Output of a DFT surrogate for possibly hypothetical materials (not simulated directly)

ML-DFT (r2SCAN) predicts that Hf2Ru5B4 (space group No. 55) has a plasma frequency of 2.35 eV.
ML-DFT (r2SCAN) gives Be34Si9Ag6Mo4Pd15 (space group Cm) a plasma frequency of 2.68 eV.
ML-DFT (r2SCAN) gives TiMn8Ir5 (space group No. 65) a plasma frequency of 2.81 eV.
ML-DFT (r2SCAN) predicts that Y2GaCuAu (space group P4mm) has a plasma frequency of 3.88 eV.
ML-DFT (r2SCAN) gives TiIr5In4 (space group No. 123) a plasma frequency of 4.56 eV.
ML-DFT (r2SCAN) predicts that Ba2YZn (space group No. 139) has a plasma frequency of 2.24 eV.
ML-DFT (r2SCAN) gives LaNiCuIn5 (space group No. 44) a plasma frequency of 4.24 eV.
ML-DFT (r2SCAN) gives Sr2Zr2V4Ni5Sn2Pd (space group No. 99) a plasma frequency of 2.26 eV.
ML-DFT (r2SCAN) predicts that BaSr3Fe16Ru4 (space group No. 216) has a plasma frequency of 2.38 eV.
ML-DFT (r2SCAN) predicts that Pd2Cu3Ru2 (space group No. 189) has a plasma frequency of 4.39 eV.
ML-DFT (r2SCAN) predicts that NiPd3Ge2 (space group Ibam) has a plasma frequency of 3.01 eV.
ML-DFT (r2SCAN) predicts that Ag6Au2Ga (space group No. 12) has a plasma frequency of 6.89 eV.
ML-DFT (r2SCAN) gives ScZr3C2Te2 (space group No. 156) a plasma frequency of 3.17 eV.
ML-DFT (r2SCAN) predicts that WNi2Ge2 (space group No. 127) has a plasma frequency of 3.50 eV.
ML-DFT (r2SCAN) gives Ca6Al15Zn2Ni12 (space group No. 132) a plasma frequency of 3.99 eV.
ML-DFT (r2SCAN) predicts that YCo2Cu (space group R3m) has a plasma frequency of 3.64 eV.